# Machine-learning estimates for materials that may not exist (not first-principles results)

Y5Mg13Cu5 in Pcca by ML-r²SCAN → lowest plasmon 11.8 eV
Pt8Ni2Mn in C2/m, no. 12 by ML-r²SCAN → lowest plasmon 23.7 eV
Rh8IrIn12Y16 in R-3m, no. 166 by ML-r²SCAN → lowest plasmon 12.9 eV
Ga2Ba2Ge2P in C2/m, no. 12 by ML-r²SCAN → lowest plasmon 11.9 eV
Ru5HfGe in P4/mmm, no. 123 by ML-r²SCAN → lowest plasmon 18.7 eV
Ni2SiP3 in R-3, no. 148 by ML-r²SCAN → lowest plasmon 21.2 eV
W10Rh5Os2Co3 in Fmmm, no. 69 by ML-r²SCAN → lowest plasmon 14.3 eV
Co4PtSc in Pbam, no. 55 by ML-r²SCAN → lowest plasmon 11.9 eV
GaRh3Ba2Si4 in P-4m2, no. 115 by ML-r²SCAN → lowest plasmon 13.4 eV
MgAu2Cu in Pmmn, no. 59 by ML-r²SCAN → lowest plasmon 11.4 eV
Cu4Fe3Mg5Y5 in P4/nmm, no. 129 by ML-r²SCAN → lowest plasmon 12.5 eV
MgYLa2 in P4/mmm, no. 123 by ML-r²SCAN → lowest plasmon 10.5 eV
V5NbC3 in C2/m, no. 12 by ML-r²SCAN → lowest plasmon 19.0 eV
Pt9Ca2Sr in R-3m, no. 166 by ML-r²SCAN → lowest plasmon 14.6 eV
AgScY2O in P-31m, no. 162 by ML-r²SCAN → lowest plasmon 11.0 eV
PdIrCa in P31m, no. 157 by ML-r²SCAN → lowest plasmon 10.6 eV
Zn2Pd10Y in Fmmm, no. 69 by ML-r²SCAN → lowest plasmon 8.7 eV
PdMgZr in P-62m, no. 189 by ML-r²SCAN → lowest plasmon 12.4 eV
NbZnSr2O6 in Fm-3m, no. 225 by ML-r²SCAN → lowest plasmon 1.3 eV
Ti4Ta2NaC9 in C2/m, no. 12 by ML-r²SCAN → lowest plasmon 16.8 eV
Pt2Cu5Sr6Ba12 in Pnma, no. 62 by ML-r²SCAN → lowest plasmon 6.7 eV
Pt14Bi2SnGd3 in Pm, no. 6 by ML-r²SCAN → lowest plasmon 13.6 eV
V6RhGe in Pm-3 by ML-r²SCAN → lowest plasmon 19.3 eV
Ga10NiLa3 in Pmmm, no. 47 by ML-r²SCAN → lowest plasmon 13.6 eV